Surrogate-model predictions

BaMg2Bi2(10-11) [P-3m1]/MgSb2O6(001) [P42/mnm] by surrogate r2SCAN+rVV10 -> work of separation 2.01 J/m²
ReB2(11−20) with an Al(111) overlayer by surrogate r2SCAN+rVV10 (remark: this method has passed no lab check, and failed one on pairs that react) -> work of separation 3.65 J/m²
TaN(10-10) [P-6m2]/NbIr3(111) [Pm-3m] by surrogate r2SCAN+rVV10 -> work of separation 2.59 J/m²
Ir(111) [Fm-3m]/CuInS2(110) [I-42d] by surrogate r2SCAN+rVV10 (remark: this method failed a lab check: work of separation) -> work of separation 1.86 J/m²
Pt2Si(101) [I4/mmm]/Cu3Ge(001) [Pmmn] by surrogate r2SCAN+rVV10 -> work of separation 2.31 J/m²
FeB(001) [Pnma]/TbTe(100) [Fm-3m] by surrogate r2SCAN+rVV10 -> work of separation 1.82 J/m²
ZnSe(110) [F-43m]/Sb2Se3(101) [Pnma] by surrogate r2SCAN+rVV10 -> work of separation 0.26 J/m²
N-terminated Ti3AlN(001) with an Ag(111) overlayer by surrogate r2SCAN+rVV10 (remark: this method has passed no lab check, and failed one on pairs that react) -> work of separation 1.96 J/m²
P63/mmc Hf3Al3C5(0001) on Pnna BiNbO4(010) by surrogate r2SCAN+rVV10 (remark: this method failed a lab check: work of separation) -> work of separation 1.89 J/m²
SiC(110) [F-43m]/Bi2GeTe4(0001) [R-3m] by surrogate r2SCAN+rVV10 -> work of separation 0.69 J/m²
Cu2GeTe3(101) [Imm2]/Cs2ZrCl6(111) [Fm-3m] by surrogate r2SCAN+rVV10 (remark: this method failed a lab check: work of separation) -> work of separation 0.27 J/m²
Cmcm TiSi2(001) on Cmmm CdUO4(010) by surrogate r2SCAN+rVV10 (remark: this method failed a lab check: work of separation) -> work of separation 1.64 J/m²